ML estimates for materials that may not exist (not calculations):

We ran ML-HSE06 on Ni on Na's site in NaSO2 in P2/c (remark: further charges may be stable) and found that its transition level above valence band (0/-1) is 3.66 eV.
When PrEuTiO4 in Pca21 is calculated with ML-HSE06, the electronic permittivity is 5.89.
We ran ML-RPBE on AgCoMg<sub>2</sub>Sb<sub>2</sub>(112) in P-4m2 and found that its adsorption energy of H by RPBE is -0.43 eV.
We ran ML-r2SCAN on ZnCa<sub>4</sub>O<sub>5</sub>(31-2) in C2/m and found that its ionization energy is 4.36 eV.
When the (111) surface of magnesium bismuthide (Mg<sub>3</sub>Bi<sub>2</sub>) in Ia-3 is calculated with ML-r2SCAN, the ionization energy is 4.39 eV.
We ran ML-r2SCAN on silver gallium sulfide (AgGaS<sub>2</sub>) in R-3m (temperature: 300) and found that its mean lattice thermal conductivity with one isotope of each element at 300 K by the Boltzmann equation in r2SCAN is 1.90 W/(m K).
We ran ML-r2SCAN+rVV10 on a film of cubic CaO(100) on cubic BaSnO<sub>3</sub>(100), coincidence cell 2 (remark: this method failed a lab check) and found that its work of separation is 1.32 J/m².
When melt-quenched amorphous 46.2ZrO<sub>2</sub>·18.3In<sub>2</sub>O<sub>3</sub>·35.5SnO<sub>2</sub> is calculated with ML-r2SCAN+rVV10 (remark: a learned potential made the glass), the density is 6.18 g/cm³.
When an a-Ga<sub>0.8</sub>Ni<sub>0.2</sub>O<sub>1.02</sub>N<sub>0.25</sub>/InP stack is calculated with ML-r2SCAN with hybrid band edges, after melting in r2SCAN (remark: this method failed a lab check), the electron barrier is 0.59 eV.
We ran ML-r2SCAN on Ti3N4 in Amm2 and found that its formation energy is -1.58 eV per atom.
When AuFeTa in F-43m is calculated with ML-r2SCAN, the bulk modulus is 185 GPa.
When F on O's site in LaYNi2O7 in Imma is calculated with ML-r2SCAN with HSE06 band edges (remark: further charges may be stable), the transition level above valence band (+1/0) is 1.19 eV.
We ran ML-r2SCAN with hybrid band edges on amorphous Ti2O3 on GaN (remark: a learned potential made the glass; this method failed a lab check) and found that its electron barrier is 0.49 eV.
We ran ML-r2SCAN+rVV10 with HSE06 band edges on the hexagonal CuScO<sub>2</sub>(10-10)/cubic LiH(100) heterointerface and found that its valence offset (film less substrate) is -0.10 eV.
When IrCa<sub>2</sub>H<sub>2</sub> in I4/mmm is calculated with ML-r2SCAN, the estimated band gap is 0.00 eV.
We ran ML-HSE06 on the (001) surface of Sr2SiPAu4S8 in I222 (from the bulk band edges) and found that its ionization energy is 5.58 eV.
We ran ML-r2SCAN+rVV10 on SnOHBr(11-20) in R3m and found that its surface energy is 0.31 J/m².
We ran ML-r2SCAN on Sr2Zn3Ga2Pd2Rh in P2/m and found that its shear modulus is 25.9 GPa.
We ran ML-HSE06 on the (102) surface of NbGe7Cl7F11 in P-4 (from the bulk band edges) and found that its ionization energy is 6.48 eV.
We ran ML-r2SCAN on AgRhMg<sub>2</sub> in P4/mmm and found that its bulk modulus is 92 GPa.
When HfAuNaO<sub>3</sub> in Pmma is calculated with ML-r2SCAN, the estimated band gap is 2.28 eV.
We ran ML-r2SCAN+rVV10 with HSE06 band edges on cubic LiCl(100) with a cubic ZrB<sub>12</sub>(100) overlayer (remark: this method failed a lab check) and found that its electron barrier is 3.73 eV.
When SnScF<sub>7</sub> in Imma is calculated with ML-r2SCAN, the formation energy is -3.37 eV per atom.
We ran ML-r2SCAN on Pd<sub>2</sub>Sr<sub>3</sub>P<sub>4</sub> in C2/m and found that its plasma frequency is 3.05 eV.